# Neural-network predictions for possibly hypothetical materials (not first-principles results)

Calculations on RbKAuBi [Pnma] with ML-r2SCAN yield an electronic permittivity of 7.8.

With ML-r2SCAN, we obtain for ZnGa$_{2}$HfS$_{6}$ [C2/c] an electronic permittivity of 6.6.

Calculations on AlSb [P2$_{1}$3] with ML-r²SCANh yield an electronic permittivity of 11.

Calculations on Fr$_{2}$Te$_{7}$Pb$_{7}$O$_{22}$ [P2$_{1}$/c] with ML-r2SCAN yield an electronic permittivity by r2SCAN of 4.4.

Calculations on K$_{2}$CuN$_{4}$·2H$_{2}$O [P4$_{2}$/mnm] with ML-HSE06 yield an electronic permittivity of 2.8.

With ML-r2SCAN, we obtain for Ti$_{3}$Cd$_{2}$SnO$_{10}$ [Pm-3n] an electronic permittivity by r2SCAN of 5.5.

Calculations on BaCd2Sb2 [P-3m1] with ML-HSE06 yield an electronic permittivity of 13.

Calculations on Rb$_{2}$AuGaH$_{6}$ [Cm] with ML-HSE06 yield an electronic permittivity of 3.0.

Calculations on Ca$_{2}$YNbO$_{6}$ [P2$_{1}$/c] with ML-r2SCAN yield an electronic permittivity of 4.3.

With ML-r2SCAN, we obtain for Sr$_{3}$Ge$_{3}$MoO$_{12}$ [Cc] an electronic permittivity by r2SCAN of 3.5.

Calculations on ordered Mg$_{0.25}$Cd$_{0.75}$Se [P-43m] with ML-r²SCAN and r²SCAN+rVV10 yield an electronic permittivity of 5.7.

Calculations on TeS [P3$_{1}$21] with ML-HSE06 yield an electronic permittivity of 10.

With ML-r²SCAN and r²SCAN+rVV10, we obtain for Na$_{3}$As [P6$_{3}$/mmc] an electronic permittivity of 7.0.

Calculations on GeSe [Pnma] with ML-HSE06, on the structure from r²SCAN+rVV10 yield an electronic permittivity in HSE06 of 12.

Calculations on Sr$_{5}$Ni$_{5}$O$_{13}$ [P1] with ML-PBEsol+U yield an electronic permittivity of 6.7.

With ML-HSEsol, we obtain for CsAlS$_{5}$ [I4/m] an electronic permittivity of 4.0.

Calculations on FrSc(CO$_{3}$)$_{2}$ [R32] with ML-HSE06 yield an electronic permittivity of 2.7.

Calculations on KLiBeCl$_{4}$ [P6$_{3}$] with ML-r2SCAN yield an electronic permittivity of 2.5.

With ML-r2SCAN, we obtain for CaScGaS$_{4}$ [Imma] an electronic permittivity by r2SCAN of 6.3.

Calculations on Fr$_{3}$RbHf$_{2}$O$_{6}$ [P6$_{3}$/mcm] with ML-r2SCAN yield an electronic permittivity by r2SCAN of 3.9.

With ML-r2SCAN, we obtain for CsHP$_{2}$O$_{6}$ [P-1] an electronic permittivity of 2.3.

With ML-r²SCAN and r²SCAN+rVV10, we obtain for LiCaAs [P4/nmm] an electronic permittivity of 7.7.

With ML-r2SCAN, we obtain for BaMg$_{6}$Mn$_{2}$As$_{3}$N$_{11}$ [P4mm] an electronic permittivity by r2SCAN of 6.1.

Calculations on Li5Ge2BO8 [Imm2] with ML-HSE06 yield an electronic permittivity of 2.7.